Surrogate-model predictions

h-BN, As occupying one N site in the first coordination shell of the Cr interstitial by ML-estimated HSE06 (remark: shallow levels aren't counted) -> transition level for +2/+1 relative to the VBM 1.74 eV
AlN, substitutional Cd on the Al sublattice diffusing with a Al vacancy, q = -4, wurtzite by estimated HSE06 -> rate-limiting migration barrier 2.41 eV
HfO2 (Pca21), substitutional Mo on the Hf site and the Lu-on-Hf substitution on neighbouring sites by surrogate HSE06 -> binding energy for Lu_Hf(-1) + Mo_Hf(+1) → Lu_Hf–Mo_Hf(0) 0.27 eV
β-Si3N4, Ag_Si substitution paired with a Li interstitial by surrogate HSE06 -> equilibrium binding energy at mid-gap 2.62 eV
α-Ge, Ca-on-Ge substitution next to a single Sn atom replacing Ge by ML-estimated HSE06 -> defect-pair binding energy for Ca_Ge(0) + Sn_Ge(0) → Ca_Ge–Sn_Ge(0) 0.3 eV
HfZrO4 (Pc), B_Hf substitutional defect directly beside the La_Hf substitutional defect, an ordered alloy by estimated HSE06 (remark: shallow levels aren't counted) -> ε(+1/0) referenced to the valence band edge 0.7 eV
α-Al2O3, first-neighbour pair formed by one Ti atom in place of a host Al atom and Te substituting for O by surrogate HSE06 -> binding energy (positive if they attract) (Te_O(+2) + Ti_Al(+1) → Te_O–Ti_Al(+3)) -0.19 eV
4H-SiC, Be at an interstitial site with substitutional P on the Si site as its nearest neighbour by estimated HSE06 -> binding energy of the neutral pair 0.29 eV